# A fitted model's guesses for materials that may not exist

1. SrY2Se4 [I-42d], (100) surface: ML-r2SCAN+rVV10 surface energy 0.79 J/m²
2. BaAu2O4 [Pnma]: ML-r2SCAN, quasi-harmonic to first order mean linear thermal expansion at 300 K by r2SCAN 9.4 10⁻⁶/K
3. PbZr0.25Ti0.75O3/SrZr0.25Ti0.75O3 on LaScO3(001): an ML model of a dielectric-dependent hybrid with spin–orbit coupling (remark: this method failed a lab check) electron barrier from the first layer into the second 0.25 eV
4. Sr4Au4Si [P42/n]: ML-r2SCAN plasma frequency 2.37 eV
5. Ta (110)/NiGe (111) (MnP structure) interface: ML-r2SCAN+rVV10 (remark: this method failed a lab check) work of separation 3.94 J/m²
6. junction between Ga0.9375Al0.0625N and Al0.875In0.125N, strained to Al0.6875Ga0.3125N (0001): ML-HSE06 with spin–orbit coupling (remark: this method failed a lab check) hole barrier from the first layer into the second 0.44 eV
7. UHfC2 [R-3m, No. 166], neutral carbon monovacancy (VC), C-rich: ML-PBEsol formation energy 2.02 eV
8. a-Zr38Te42Se20: ML-r2SCAN with HSE06's shift (remark: a learned potential made the glass; this method failed a lab check) estimated Tauc gap 1.55 eV